Surrogate-model predictions

estimated HSE06 run on wurtzite GaN, F_N-K_Ga pair (remark: shallow levels aren't counted) finished: transition level for +1/0 relative to the VBM = 0.51 eV
ML-estimated HSE06 run on silicon, Pd_Si-O_i pair (remark: shallow levels aren't counted) finished: ε(+1/0) above the valence band maximum = 0.14 eV